# Output of a DFT surrogate (not first-principles results)

Within ML-r²SCAN+rVV10, Ti2BrNF8 [P-42_1m, #113] is found to have a me* along c of 12.0 m0.
Na2BaCoV2Te8 [P-3] was studied in ML-r²SCAN+U, where its me* along c equals 2.82 m0.
Within ML-r²SCAN+rVV10, Ba2ZnGeS5 [Cmc2_1, #36] is found to have a me* along c of 0.57 m0.
Al3CoCuAs3O15 [Pca2_1, #29] was studied in ML-r²SCAN+U, where its me* along c equals 15.2 m0.
Mg3Al2In6SnTe16 [Pc, #7] was studied in ML-DFT (r2SCAN), where its me* along c equals 0.45 m0.
Within ML-r²SCAN+U+rVV10, ordered Na0.5Li0.5FeCl4 [C2/m, #12] is found to have a me* along c of 32 m0.
CdCaTi2O6 [Cmcm, #63] was studied in ML-DFT (r2SCAN), where its me* along c equals 0.81 m0.
Within ML-DFT (r2SCAN), silver arsenate [R3c, #161] is found to have a me* along c of 0.39 m0.
Within ML-r²SCAN+rVV10, C4H8N3O3P [P222, #16] is found to have a me* along c of 7.8 m0.
Within ML-r²SCAN+rVV10, Rb2GeCl5F [I4mm] is found to have a me* along c of 0.63 m0.
Within ML-r²SCAN+rVV10, Li3Y3HfS8 [R-3m] is found to have a me* along c of 0.89 m0.
Within ML-r²SCAN+U, BaMn2V2O8 [I4_1/acd, #142] is found to have a me* along c of 12.9 m0.
GeIrF4 [P-421m] was studied in ML-r²SCAN+U, where its me* along c equals 3.9 m0.
Ba5Sc2Al2ZrO13 [P63/mmc] was studied in ML-DFT (r2SCAN), where its me* along c equals 1.41 m0.
Ba3Mg3Ta2I4O21 [P-3m1, #164] was studied in ML-DFT (r2SCAN), where its me* along c equals 4.6 m0.
Within ML-r²SCAN+rVV10, Bi2Sn3Te6 [R-3m, #166] is found to have a me* along c of 0.99 m0.
K3Na4U7Sn2S22 [C2/m, #12] was studied in ML-r²SCAN+rVV10, where its me* along c equals 12.7 m0.
Within ML-DFT (r2SCAN), Sm3CoAlS7 [P6_3, #173] is found to have a me* along c of 3.2 m0.
Within ML-DFT (r2SCAN), YAg5S4 [Immm] is found to have a me* along c of 0.192 m0.
RbCaBiCl6 [P-31c, #163] was studied in ML-r²SCAN+rVV10, where its me* along c equals 6.1 m0.
Within ML-DFT (r2SCAN), Mg3Al2S6 [R3] is found to have a me* along c of 0.34 m0.
Na2NHTeO3 [Pccn] was studied in ML-DFT (r2SCAN), where its me* along c equals 2.16 m0.
Within ML-DFT (r2SCAN), ordered Sr0.5Ca0.5PbF4 [Pmmm, #47] is found to have a me* along c of 0.67 m0.
Within ML-DFT (r2SCAN), AgMnSbSe3 [Aea2, #41] is found to have a me* along c of 0.84 m0.